- Ag0.29Al0.25Te0.46 glass: ML-r2SCAN (remark: a learned potential made the glass) total dielectric constant (electronic + ionic) 16
- amorphous Hf59Ge32Zr9 oxide: ML-r2SCAN (remark: a learned potential made the glass) total dielectric constant (electronic + ionic) 15
- SiAlBOxNy glass (Si:Al:B = 75:22:3, O:N = 60:40): ML-r2SCAN (remark: a learned potential made the glass) total dielectric constant (electronic + ionic) 6.5
- amorphous Nb91Mg6Ga3 oxide: ML-r2SCAN (remark: a learned potential made the glass) total dielectric constant (electronic + ionic) 23